Neural-network predictions for materials that may not exist:

Te in Pt at 500 K
functional: ML-r²SCAN
free energy of solute segregation to grain boundaries: -0.78 eV

H solute in Ni at 700 K
functional: ML-r²SCAN
free energy of solute segregation to grain boundaries: -0.27 eV

Zr solute in Ag at 850 K
functional: ML-r²SCAN
free energy of solute segregation to grain boundaries: -0.13 eV

Sb in Co at 750 K
functional: ML-r²SCAN
free energy of solute segregation to grain boundaries: -0.67 eV